{"formula": "Y6Co2Pt", "sg": "Immm", "xc": "ML-r²SCAN", "interband ε2 (0.75 eV)": 39.9}
{"formula": "CaGa2O4", "sg": "Pna21", "case": "(100) surface", "xc": "ML-r²SCAN", "filled surface states above valence top [eV]": 0.77}
{"formula": "Fe8SiB2", "sg": "C2/m", "xc": "ML-r²SCAN", "elastic constant (C66) [GPa]": 116.2}
{"formula": "Hg2BaO2(SeO4)", "sg": "P-1", "xc": "ML-r²SCAN", "hole polaron binding [meV]": 208}
{"formula": "Ag2ZnSiO4", "sg": "I-4", "case": "Mo on O's site, in the growth that favours it most", "xc": "ML-r2SCAN+rVV10 with HSE06 band edges", "remark": "further charges may be stable", "formation energy with Fermi level at valence band top (charge -1) [eV]": 8.38}
{"formula": "MgAl3Au4", "sg": "I4/mmm", "xc": "ML-r²SCAN", "interband ε2 (3 eV)": 5.58}
{"formula": "Fe8Al7", "sg": "I4/m", "xc": "ML-r²SCAN", "elastic constant (C33) [GPa]": 224}
{"formula": "CsK3In2O5", "sg": "Cm", "xc": "ML-r²SCAN", "electron density of states mass [m_e]": 0.43}
{"formula": "CsTl(SeO4)2", "sg": "P-1", "xc": "ML-r2SCAN + SOC", "conduction spin splitting [meV]": 0.0}
{"formula": "SiS2-type BeBr2", "xc": "ML-r2SCAN+rVV10", "elastic constant (C11) [GPa]": 15}
{"formula": "Y2MnPt4Sb3", "sg": "Cm", "xc": "ML-r²SCAN", "volume [Å³ per atom]": 21.3}
{"formula": "CaCd", "sg": "Pm-3m", "xc": "ML-r²SCAN", "states at Fermi level [per eV per atom]": 0.587}